Surrogate-model predictions

{"formula": "SiGe, ordered as zinc blende (the real alloy is random)", "case": "S at a Si site next to a N_i interstitial", "xc": "ML-HSE06", "remark": "shallow levels aren't counted", "transition level above valence band (+1/-1) [eV]": 0.94}